glassy As32Se25Ge17S16Si10 | an ML model of a learned potential | mass density: 3.8 g cm⁻³
glassy Se39Sb37Si12Te12 | an ML model of a learned potential | mass density: 4.8 g cm⁻³
amorphous Sb oxynitride with 32% N | an ML model of a learned potential | mass density: 5.1 g cm⁻³
glassy Al0.76Mg0.24O1.18N0.13 | an ML model of a learned potential | mass density: 2.9 g cm⁻³
glassy Sc2O3-doped SiO2 (2 mol% Sc2O3) | an ML model of a learned potential | mass density: 2.2 g cm⁻³
glassy Ta2O5-SiO2-TiO2 (molar ratio 40.8:36.6:22.5) | an ML model of a learned potential | mass density: 5.1 g cm⁻³
amorphous As51La45Ti4 oxide | an ML model of a learned potential | mass density: 5.0 g cm⁻³
amorphous Sb58La42 oxynitride with 39% N | an ML model of a learned potential | mass density: 5.5 g cm⁻³
glassy Se40Ge27Te17Sb16 | an ML model of a learned potential | mass density: 5.0 g cm⁻³
amorphous As31Si9Se46Te14 | an ML model of a learned potential | mass density: 4.2 g cm⁻³
glassy S43As32Ge25 | an ML model of a learned potential | mass density: 3.5 g cm⁻³
glassy Te71As29 | an ML model of a learned potential | mass density: 5.6 g cm⁻³
glassy Se39Ge36Si17S8 | an ML model of a learned potential | mass density: 3.9 g cm⁻³
amorphous Si49Al44Ti7 oxynitride with 11% N | an ML model of a learned potential | mass density: 2.6 g cm⁻³
glassy Ta2O5-TiO2-SiO2 (molar ratio 33.3:45.3:21.3) | an ML model of a learned potential | mass density: 5.2 g cm⁻³
glassy Al2O3-MgO-TiO2 (molar ratio 39.9:51.7:8.4) | an ML model of a learned potential | mass density: 2.9 g cm⁻³
glassy Te45Ge44Se11 | an ML model of a learned potential | mass density: 5.2 g cm⁻³
amorphous Si0.92Ti0.08O1.769N0.154 | an ML model of a learned potential | mass density: 2.3 g cm⁻³
glassy SiO2-Y2O3-Al2O3 (molar ratio 77.3:19:3.7) | an ML model of a learned potential | mass density: 3.2 g cm⁻³
glassy Y0.57Si0.27Sr0.11Ti0.05O1.25N0.24 | an ML model of a learned potential | mass density: 4.4 g cm⁻³
glassy Ge0.8Ti0.2O1.41N0.4 | an ML model of a learned potential | mass density: 3.8 g cm⁻³
glassy Ti0.51Si0.45Sc0.04O1.67N0.21 | an ML model of a learned potential | mass density: 3.2 g cm⁻³
glassy SiO2-TiO2-Ta2O5 (molar ratio 71.4:20.5:8.1) | an ML model of a learned potential | mass density: 3.1 g cm⁻³
glassy SrO-Y2O3-SiO2 (molar ratio 50.3:19.8:29.9) | an ML model of a learned potential | mass density: 4.3 g cm⁻³